Properties predicted by machine learning for materials that may not exist.

ML-DFT-r2SCAN gives Ir4Au3Si2 (space group C2/m, #12) an imaginary part of the interband dielectric function at 2 eV of 19.